Estimated by a model fitted to DFT

Q: What does ML-predicted r2SCAN+rVV10 give for B2 YAg(110) grown on anti-Ruddlesden-Popper Ca4P2O(001) (remark: this method failed a lab check: work of separation)?
A: The work of separation is 1.01 J/m².

Task: estimate the ML-predicted r2SCAN+rVV10 result for rhombohedral MoB2(10-14) grown on hexagonal LiO(10-10) (remark: this method failed a lab check: work of separation).
Answer: work of separation 1.13 J/m²

Q: What does ML-predicted r2SCAN+rVV10 give for hexagonal Ru(10-11) grown on C40 TaGe2(10-11)?
A: The work of separation is 4.43 J/m².

Task: estimate the ML-predicted r2SCAN+rVV10 result for hexagonal Zr5Si3(10-10) grown on tetragonal CdZnTe2(100) [zincblende (110)] (remark: this method failed a lab check: work of separation).
Answer: work of separation 1.88 J/m²

Task: estimate the ML-predicted r2SCAN+rVV10 result for zircon-type CaCrO4(100) grown on orthorhombic MgSiN2(100).
Answer: work of separation 1.19 J/m²

Q: What does ML-predicted r2SCAN+rVV10 give for cubic MnO(100) grown on cubic C(111)?
A: The work of separation is 1.53 J/m².

Q: What does ML-predicted r2SCAN+rVV10 give for hexagonal BaAg5(10-10) grown on monoclinic SrBi2O4(100) (remark: this method failed a lab check: work of separation)?
A: The work of separation is 0.66 J/m².

Task: estimate the ML-predicted r2SCAN+rVV10 result for hexagonal Ta3AlC2(0001) grown on hexagonal Pm(0001).
Answer: work of separation 3.3 J/m²

Task: estimate the ML-predicted r2SCAN+rVV10 result for cubic La(110) grown on ferroelectric orthorhombic HfO2(110) (remark: this method failed a lab check: work of separation).
Answer: work of separation 2.38 J/m²

Task: estimate the ML-predicted r2SCAN+rVV10 result for fcc Ni(110) grown on orthorhombic Pt2Ge3(201).
Answer: work of separation 3.88 J/m²

Task: estimate the ML-predicted r2SCAN+rVV10 result for fcc Rh(110) grown on monoclinic ZnSiO3(100) (remark: this method failed a lab check: work of separation).
Answer: work of separation 1.77 J/m²

Q: What does ML-predicted r2SCAN+rVV10 give for cubic RuAl(110) grown on monoclinic ScNbO4(110) (remark: this method failed a lab check: work of separation)?
A: The work of separation is 1.33 J/m².

Task: estimate the ML-predicted r2SCAN+rVV10 result for L12 HfIr3(100) grown on fcc Ni(111).
Answer: work of separation 5.07 J/m²

Q: What does ML-predicted r2SCAN+rVV10 give for Fd-3m MgIn2S4(100) on P4/nmm SnO(001)?
A: The work of separation is 0.28 J/m².

Task: estimate the ML-predicted r2SCAN+rVV10 result for I-42d CuInTe2(110) on F-43m BeS(110).
Answer: work of separation 0.22 J/m²

Q: What does ML-predicted r2SCAN+rVV10 give for cubic Cu3Au(110) grown on B2 PrMg(100)?
A: The work of separation is 2.67 J/m².

Task: estimate the ML-predicted r2SCAN+rVV10 result for Pm-3m ScRh3(100) on P-3m1 Sc2C(0001).
Answer: work of separation 4.6 J/m²

Q: What does ML-predicted r2SCAN+rVV10 give for P63/mmc TiSe(10-10) on P4/mmm NbRu(110)?
A: The work of separation is 2.74 J/m².

Q: What does ML-predicted r2SCAN+rVV10 give for cubic ScS(100) grown on orthorhombic TiGe2(001)?
A: The work of separation is 1.47 J/m².

Task: estimate the ML-predicted r2SCAN+rVV10 result for tetragonal NbPd3(112) grown on tetragonal CdAs2(100) (remark: this method failed a lab check: work of separation).
Answer: work of separation 1.82 J/m²

Task: estimate the ML-predicted r2SCAN+rVV10 result for bcc W(100) grown on orthorhombic Te2SO7(010) (remark: this method failed a lab check: work of separation).
Answer: work of separation 1.11 J/m²

Task: estimate the ML-predicted r2SCAN+rVV10 result for cubic YMg(100) grown on fluorite CaF2(110) (remark: this method failed a lab check: work of separation).
Answer: work of separation 1.2 J/m²

Task: estimate the ML-predicted r2SCAN+rVV10 result for hexagonal CuS(0001) grown on β-WP2(021).
Answer: work of separation 1.35 J/m²

Q: What does ML-predicted r2SCAN+rVV10 give for β-PbF2(111) grown on rhombohedral CdCN2(01-12)?
A: The work of separation is 0.63 J/m².